A fitted model's guesses for real and hypothetical materials (not calculations).

FGeHS$_2$ (space group Pbcn) by ML-r2SCAN+rVV10 and r2SCAN => total infrared intensity 1827 km/mol